# Predictions of a model fitted to DFT for known or invented materials (not calculations)

When Pd(001) in contact with C49-type TiSi₂(111) is calculated with ML-r²SCAN+rVV10 (remark: this method failed a lab check), the Young–Dupré contact angle is 9 °.
We ran ML-r²SCAN on Sr₂Al₂Si₃Ag₂Au₁₂ [Cm, no. 8] and found that its Im ε_inter at ħω = 1.25 eV is 32.
We ran ML-r²SCAN+rVV10 on IrCr₂Se₅ [P2/c, no. 13] and found that its percentage of solar radiation absorbed by an opaque slab is 60 %.
When Pt₂MgScLa [I4̄m2, no. 119] is calculated with ML-r²SCAN, the Im ε_inter at ħω = 1.25 eV is 25.
When Sr₇AlSc₆O₁₈ [R3̄, no. 148] is calculated with ML-r²SCAN, the Debye temperature from the mean phonon frequency is 575 K.
We ran ML-rev-vdW-DF2 on Nb₂CSe₂ [P3̄c1, no. 165] and found that its electronic density of states at the Fermi level N(EF) is 0.22 per eV per atom.
When Os₂SrP₂ [I4/mmm, no. 139] is calculated with ML-r²SCAN, the lowest-energy plasmon is 18 eV.
When Ti₄Si₃GeO₁₆ [Pc, no. 7] is calculated with ML-r²SCAN, the vibrational Helmholtz free energy at 50 K is 88 meV per atom.